These calculated values have been blurred a little, so none is exact

approximate HSE06 predicts that Hf on Ga's site next to N on O's site in β-Ga2O3 has a +1/0 level relative to the VBM of 1.49 eV.
approximate HSE06 gives B on Si's site next to a vacancy of Si in silicon a position of the 0/-1 level above the VBM of 0.88 eV.
approximate HSE06 predicts that Ga on Al's site next to Hf on Al's site in wurtzite AlN has a transition level above valence band (+1/0) of 5 eV.
approximate HSE06 predicts that the As_Si-Mg_Si pair in 4H-SiC (P63mc) has a transition level above valence band (0/-1) of 0.79 eV.
approximate HSE06 gives N on O's site next to Zn on Al's site in α-Al2O3 a transition level above valence band (+2/0) of 1.54 eV.
approximate HSE06 predicts that a Cl_Te substitution in zinc-blende ZnTe (remark: the host may rearrange around Cl_Te(-1)) has a thermodynamic +1/-1 level above the valence band of 1.93 eV.
approximate HSE06 gives the 1NN complex of a single S atom replacing P with a vacancy left by a missing In atom in zinc-blende InP (F-43m) (remark: S_P–v_In(+1) can rearrange into a lower defect; S_P–v_In can rearrange into a lower defect) a thermodynamic +1/0 level above the valence band of 0.08 eV.
approximate HSE06 predicts that a carbon atom occupying a boron site next to a boron vacancy in bulk hexagonal BN has a ε(0/-1) referenced to the valence band edge of 3 eV.
approximate HSE06 predicts that the Ta_Hf-H_i pair in ferroelectric orthorhombic HfO2 has a position of the -2/-3 level above the VBM of 5.36 eV.
approximate HSE06 gives a nearest-neighbor pair of N in place of one O atom and Mg at an Al site in rhombohedral LaAlO3 (remark: Mg_Al–N_O(+1) has rearranged away from the named sites; the host may rearrange around Mg_Al–N_O(+1)) a +1/-1 ionization level above the VBM of 1.88 eV.
approximate HSE06 gives the La_Hf-Y_Zr complex in HfZrO4 (Pc) (an ordered alloy) (remark: the host may rearrange around La_Hf–Y_Zr(+1)) a transition level above valence band (+1/0) of 0.69 eV.
approximate HSE06 predicts that carbon substituting for nitrogen next to substitutional iron on the gallium sublattice in wurtzite GaN has a (0/-1) level measured from the valence band maximum of 1.4 eV.
approximate HSE06 gives the 1NN complex of the O interstitial with the As-on-Si substitution in α-quartz SiO2 an energy of the +1/0 transition above the valence band top of 2.15 eV.
approximate HSE06 predicts that the Ge_Y-V_O complex in cubic Y2O3 has a transition level above valence band (+1/-1) of 4.54 eV.
approximate HSE06 gives the Sr-on-Zr substitution in the first coordination shell of the Nb_Zr substitutional defect in monoclinic ZrO2 (remark: the host may rearrange around Nb_Zr–Sr_Zr(+2); a lower state of Nb_Zr–Sr_Zr(+2) may be missing; the host may rearrange around Nb_Zr–Sr_Zr(+1)) a transition level above valence band (+2/+1) of 0.69 eV.
approximate HSE06 predicts that the O vacancy with a vacancy on the Mg sublattice as its nearest neighbour in rock-salt MgO has a ε(0/-1) referenced to the valence band edge of 3.25 eV.